Task: estimate the ML-DFT-r2SCAN result for tetragonal Ga₂Pd₅Sr (I4/mmm, No. 139).
Answer: unscreened plasma frequency 4.0 eV

Q: What does ML-r²SCAN, from the Fermi surface give for rhombohedral PtZn₃AlY₄ (R3̄m, No. 166)?
A: The direction-averaged plasma frequency is 3.2 eV.